Neural-network predictions for possibly hypothetical materials (not first-principles results):

Q: What does ML-r2SCAN shifted to the HSE06 gap give for rhombohedral ordered SrSi0.25Ge0.75O3 (space group R-3)?
A: The refractive index in the long-wavelength limit is 1.83.

Task: estimate the ML-DFT-r2SCAN result for rhombohedral Ac6InO18Sc2Y3 (space group R-3).
Answer: TD derived from the average phonon frequency 541 K

Q: What does ML-DFT-HSE06 give for tetragonal Ca3Fe2O6 (space group I4/mmm)?
A: The RI is 2.05.

Q: What does ML-r2SCAN with spin–orbit coupling give for orthorhombic Ba3I3LaO3 (space group Pnma)?
A: The SOC-induced spin-splitting parameter α (conduction band) is 0.0000 eV Å.

Q: What does ML-DFT-r2SCAN give for hexagonal MnP2Ti6 (space group P-62m)?
A: The maximum sphere-projected spin moment is 1.82 μ_B.

Task: estimate the ML-r2SCAN+rVV10 result for orthorhombic In2Ti2Y5 (space group Cmce).
Answer: predicted Eg (with SOC) 0.01 eV

Task: estimate the ML-r2SCAN and r2SCAN+rVV10 result for triclinic Al3Bi7GaIn21Sb32 (space group P-1).
Answer: ionic dielectric constant 3.69

Task: estimate the ML-DFT-PBEsol result for tetragonal Ag2HgSbTe4 (space group I-42m).
Answer: DOS at the Fermi level 0.459 per eV per atom

Q: What does ML-DFT-r2SCAN give for CaIn2Ge2O8 (space group C2/m)?
A: The vibrational free energy at 600 K is -48 meV per atom.

Task: estimate the ML-DFT-r2SCAN result for monoclinic CuIn28La8Nb3 (space group P21/m).
Answer: energy width ΔE of the hyperbolic window 0.000 eV

Task: estimate the ML-DFT-r2SCAN result for orthorhombic InSnTc (space group Fddd).
Answer: atomization energy per atom with SOC 3.70 eV/atom

Task: estimate the ML-DFT-r2SCAN result for tetragonal Al3F17Li8 (space group I41cd).
Answer: IR intensity summed over all modes 8440 km/mol

Q: What does ML-DFT-r2SCAN give for Ba3Er2O5Te (space group P4/mmm)?
A: The Fröhlich coupling constant α for holes is 4.0.

Task: estimate the ML-r2SCAN+U+rVV10 result for C6H20ReN2Zn12 (space group P-1).
Answer: speed of sound (transverse waves) 1.92 km s⁻¹

Task: estimate the ML-r2SCAN+rVV10 shifted to the HSE06 gap result for tetragonal Ba4OPSb (space group I4mm).
Answer: birefringence (λ = 589 nm) 0.140

Task: estimate the ML-r2SCAN shifted to the HSE06 gap with spin–orbit coupling result for monoclinic AsBiS5Sr2 (space group C2).
Answer: absorption threshold for vertical transitions at α = 1 μm⁻¹ 1.90 eV

Q: What does ML-DFT-r2SCAN give for trigonal BiLiO8W2 (space group P-3m1)?
A: The in-plane (ab) electron effective mass is 1.18 m₀.

Task: estimate the ML-DFT-r2SCAN result for CaPdNi (space group Pbcm).
Answer: ε″ (interband, 0.5 eV) 55

Q: What does ML-DFT-r2SCAN give for triclinic O24Sb3Sc11 (space group P1)?
A: The elastic modulus c11 is 305 GPa.

Task: estimate the ML-DFT-r2SCAN result for orthorhombic Fe4IrPd (space group Amm2).
Answer: Drude plasma energy (maximum over directions) 5.05 eV

Q: What does ML-DFT-r2SCAN give for La6GeS5 (space group C2/m)?
A: The wavelength at the reflectance minimum is 591 nm.

Q: What does ML-DFT-r2SCAN give for monoclinic BeCr8Hg3Se16 (space group C2/c) (absolute temperature 300 K)?
A: The frequency at 50% cumulative lattice thermal conductivity is 28.7 cm⁻¹.

Task: estimate the ML-r2SCAN shifted to the HSE06 gap result for triclinic Ag2CaF8Zn (space group P-1).
Answer: direct absorption coefficient at 589 nm 0.0 per μm

Task: estimate the ML-DFT-r2SCAN result for monoclinic B4Ba3Ca2O12Ra (space group C2/m).
Answer: mean LO phonon frequency ωLO 46.3 meV

Task: estimate the ML-DFT-r2SCAN result for orthorhombic Ba2GePt3 (space group Pmm2).
Answer: DOS at the Fermi level 0.480 per eV per atom

Q: What does ML-r2SCAN+rVV10 with HSE06 band edges give for R3m GeTe(11-20) on P42/mnm SnO2(100), fit 2?
A: The CBO (GeTe − SnO2) is 1.22 eV.

Task: estimate the ML-DFT-r2SCAN result for Ca2Mg3Rh2Ga (space group Cm).
Answer: elastic modulus c13 35 GPa

Task: estimate the ML-DFT-r2SCAN result for orthorhombic B4ScTa3 (space group Pmm2).
Answer: AU 0.156

Task: estimate the ML-r2SCAN+rVV10 shifted to the HSE06 gap result for cubic AsK3S3 (space group P213).
Answer: predicted E_onset − Eg 0.022 eV

Task: estimate the ML-DFT-r2SCAN result for cubic Ca7Mg (space group Fm-3m).
Answer: ε″ (interband, 0.5 eV) 58

Q: What does ML-DFT-r2SCAN give for orthorhombic Ag2CdS2Se2Si (space group Fmm2)?
A: The phonon band center is 174 cm⁻¹.

Task: estimate the ML-DFT-r2SCAN result for triclinic AlCr4Hf4MnS9 (space group P1).
Answer: wavelength at the reflectance minimum 499 nm